ML-r2SCAN shifted to the HSE06 gap gives tetragonal Hf₃ZrTiAg₂GeO₁₃ (space group #129) a refractive index along the c axis at 589 nm of 2.15.

ML-r2SCAN+rVV10 shifted to the HSE06 gap gives orthorhombic PbNd₂Se₄ (space group #62) a refractive index along the c axis at 589 nm of 3.22.

ML-r2SCAN+rVV10 shifted to the HSE06 gap gives orthorhombic BaY₂Se₄ (space group #62) a refractive index along the c axis at 589 nm of 2.65.

ML-r2SCAN shifted to the HSE06 gap gives BaGa2Bi2O7 (space group P21) a refractive index along the c axis at 589 nm of 1.98.

ML-r2SCAN shifted to the HSE06 gap predicts that Li4SnS4 (space group Pnma) has a refractive index along the c axis at 589 nm of 2.19.

ML-r2SCAN+U+rVV10 shifted to the HSE06 gap gives orthorhombic In₂BiBr₆ (space group #17) a refractive index along the c axis at 589 nm of 2.41.

ML-r2SCAN+rVV10 shifted to the HSE06 gap gives tetragonal magnesium indium telluride (space group #111) a refractive index along the c axis at 589 nm of 3.27.

ML-r2SCAN+U shifted to the HSE06 gap predicts that orthorhombic IrTiSc₂O₈ (space group #35) has a refractive index along the c axis at 589 nm of 3.44.

ML-r2SCAN+U shifted to the HSE06 gap predicts that orthorhombic Tl₂TaBr₄ (space group #65) has a refractive index along the c axis at 589 nm of 2.31.

ML-r2SCAN shifted to the HSE06 gap predicts that rhombohedral Sr₂SbIrO₆ (space group #148) has a refractive index along the c axis at 589 nm of 2.58.

ML-r2SCAN shifted to the HSE06 gap gives orthorhombic Ag₂SiS₃ (space group #44) a refractive index along the c axis at 589 nm of 2.69.

ML-r2SCAN shifted to the HSE06 gap gives tetragonal K₃Fe(O₂)₄ (space group #121) a refractive index along the c axis at 589 nm of 1.75.